WS2 (P63/mmc), Nb on W's site by an ML model of the study of a defect (r²SCAN+rVV10, against HSE06's band edges) (remark: further charges may be stable) → formation energy of the defect with the Fermi level at mid-gap, under growth conditions that favour it -0.55 eV
rhombohedral BaF6Pd (R-3, No. 148), (10-11) facet, from the bulk band edges by ML-r2SCAN → ionization potential (IP) 8.63 eV
cubic C4Nb3Ti (Pm-3m, No. 221) by ML-r²SCAN, from the Fermi surface → ⟨ω_p⟩ 6.77 eV
β-Al0.5In0.5GaO3/β-Al1.5Ga0.5O3 on β-Sc2O3(−201) by an ML model of a dielectric-dependent hybrid+SOC (remark: this method failed a lab check) → valence band offset (β-Al0.5In0.5GaO3 relative to β-Al1.5Ga0.5O3) 0.71 eV